# Estimates from a network trained on simulations for known or invented materials (not calculations)

CsSbO3 [R-3] (at a temperature of 300 K) was studied in ML-DFT-r2SCAN, where its constant-volume volumetric heat capacity ρc_v equals 1.74 MJ/(m³ K).

K4BaP2S8 [Ibam] (at 300 K) was studied in ML-r2SCAN+rVV10, where its constant-volume volumetric heat capacity ρc_v equals 1.38 MJ/(m³ K).

Within ML-DFT-r2SCAN, Cr5NaSe8 [C2/m] (at a temperature of 300 K) is found to have a constant-volume volumetric heat capacity ρc_v of 1.84 MJ/(m³ K).

MgBa2SbAs [Cmc21] (at a temperature of 300 K) was studied in ML-r2SCAN+rVV10, where its constant-volume volumetric heat capacity ρc_v equals 1.15 MJ/(m³ K).

Sc3PrS6 [P21/m] (at a temperature of 300 K) was studied in ML-DFT-r2SCAN, where its constant-volume volumetric heat capacity ρc_v equals 1.78 MJ/(m³ K).

Within ML-DFT-r2SCAN, Ga3Na4Si3O12Br sodalite (at a temperature of 300 K) is found to have a constant-volume volumetric heat capacity ρc_v of 1.86 MJ/(m³ K).

BiSCl [Pnma] (at a temperature of 300 K) was studied in ML-r2SCAN+rVV10, where its constant-volume volumetric heat capacity ρc_v equals 1.53 MJ/(m³ K).

Ba9V2P4Se8O16 [P213] (at 300 K) was studied in ML-DFT-r2SCAN, where its constant-volume volumetric heat capacity ρc_v equals 1.60 MJ/(m³ K).

Mo2Cd3ZnMn2O12 [P312] (at a temperature of 300 K) was studied in ML-r2SCAN+U, where its constant-volume volumetric heat capacity ρc_v equals 2.65 MJ/(m³ K).

Within ML-DFT-r2SCAN, Mg5B4TeO14 [P4/mnc] (at a temperature of 300 K) is found to have a constant-volume volumetric heat capacity ρc_v of 2.66 MJ/(m³ K).

Eu3La13O24 [C2] (at a temperature of 300 K) was studied in ML-DFT-r2SCAN, where its constant-volume volumetric heat capacity ρc_v equals 2.03 MJ/(m³ K).

Zn2HgSe3 [Cc] (at a temperature of 300 K) was studied in ML-r2SCAN+rVV10, where its constant-volume volumetric heat capacity ρc_v equals 1.62 MJ/(m³ K).

Sn3Lu4O12 [P1] (at a temperature of 300 K) was studied in ML-DFT-r2SCAN, where its constant-volume volumetric heat capacity ρc_v equals 2.59 MJ/(m³ K).

KAlGeTe4 [I-4] (at 300 K) was studied in ML-r2SCAN+rVV10, where its constant-volume volumetric heat capacity ρc_v equals 1.11 MJ/(m³ K).

Within ML-DFT-r2SCAN, WGd6O12 [R-3] (at a temperature of 300 K) is found to have a constant-volume volumetric heat capacity ρc_v of 2.39 MJ/(m³ K).

W3Mo5Bi2F30 [P3] (at a temperature of 300 K) was studied in ML-r2SCAN+U, where its constant-volume volumetric heat capacity ρc_v equals 2.25 MJ/(m³ K).